{"formula": "Ti₅Ni₃C", "sg": "P6₃/mcm", "case": "(112̄2) slab", "xc": "an ML model of the study of adsorption in HSE06 (starting from r2SCAN's structures)", "energy of adsorption of COOH from the Heyd–Scuseria–Ernzerhof (HSE06) functional [eV]": -2.8}
{"formula": "silicon (Si)", "sg": "Im3̄m", "case": "Cu in dilute solid solution", "xc": "ML-r2SCAN", "solution energy referenced to the solute's elemental chemical potential [eV]": 0.8}